{"formula": "Zn (10-10)–ML arsenene interface", "xc": "ML-r2SCAN+rVV10", "unrelaxed interfacial cleavage energy [J/m^2]": 0.41}
{"formula": "VTe₂–ML MoTe₂ interface", "xc": "ML-r2SCAN+rVV10", "unrelaxed interfacial cleavage energy [J/m^2]": 0.31}